Properties predicted by machine learning for materials that may not exist:

ML-r2SCAN run on a-SiO2/a-HfO2 heterostructure with a ternary oxide interlayer of 50 cation% Ga and 50 cation% Sn (remark: a learned potential made the glass; this method failed a lab check; the HfO2 is largely crystalline) finished: V_th shift = 0.045 V
ML-r2SCAN run on a-SiO2/a-HfO2 heterostructure with a ternary oxide interlayer of 50 cation% Gd and 50 cation% La (remark: a learned potential made the glass; this method failed a lab check; the HfO2 is largely crystalline) finished: V_th shift = -0.561 V